Neural-network predictions for possibly hypothetical materials:

compound & symmetry & case & theory & result \\
\hline
CuRu$_2$W$_2$ & P4/mbm & - & ML-r²SCAN & unscreened free-carrier plasma energy ħω_p 4.82 eV \\
RhPt$_6$Ni & P4/mmm & - & ML-r²SCAN & interband part of Im ε(ω) at a photon energy of 3 eV 12.5 \\
Cu$_{15}$CdSi$_8$ & I-4m2 & - & ML-r²SCAN & calculated density 6.99 g/cm3 \\
Ga$_2$TiO$_5$ & Cmc2$_1$ & - & ML-r²SCAN & vibrational Helmholtz energy A$_{vib}$ at 50 K 71.8 meV per atom \\
CeGaCa$_3$ & I4mm & - & ML-r²SCAN & C13 18 GPa \\
Lu$_2$CoGaO$_6$ & P2$_1$/c & - & ML-r²SCAN+U & T$_{CW}$ -3 K \\
Ba$_5$In$_2$Sb$_6$ & Pbam & - & ML-r²SCAN shifted to the HSE06 gap & refractive index n in the crystallographic c direction at λ = 589 nm 3.84 \\
Li$_4$CoH$_5$ & I4/m & - & ML-r²SCAN + SOC & spin-splitting energy ΔE (VB) 0.00 meV \\
AlRuSbO6 & P42nm & - & ML-r²SCAN and HSE06 & n 2.22 \\
MnErSe$_2$Br & P1 & - & ML-r²SCAN+rVV10 & C33 62 GPa \\
Mg$_3$Rh$_5$P$_2$ & P4/mbm & - & ML-r²SCAN & energy width ΔE of the hyperbolic window 0.000 eV \\
Ba$_2$AgGaTe$_4$ & I-42m & - & ML-r²SCAN+rVV10 & estimated E$_g$ (direct) 1.08 eV \\
ScSi$_3$Ru$_4$ & Pmmm & - & ML-r²SCAN & average volume per atom 13.5 Å3/atom \\
Mg3RuBr8 & P63mc & Li on Mg's site & ML-r²SCAN+rVV10, against HSE06's band edges & ionisation energy of the defect's deepest level with respect to the closer band edge 1.26 eV \\
La$_4$YTe$_7$ & C2/m & - & ML-r²SCAN+rVV10 & ω$_p$,max 2.57 eV \\
BaMnRuAs$_2$ & I-4m2 & - & ML-r²SCAN & absolute spin polarisation at the Fermi level 8.1 % \\